Machine-learning estimates, not calculations

4H-silicon carbide, Ag_Si-K_Si pair; ML-HSE06 hybrid DFT; complex binding energy (Ag_Si⁺ + K_Si⁺ -> (Ag_Si-K_Si)²⁺, isolated defects minus complex): 0.91 eV
polar orthorhombic hafnium oxide (Pca21), Fe_Hf-W_Hf pair; estimated HSE06 hybrid DFT; complex binding energy (Fe_Hf²⁻ + W_Hf⁻ -> (Fe_Hf-W_Hf)³⁻, isolated defects minus complex): -0.15 eV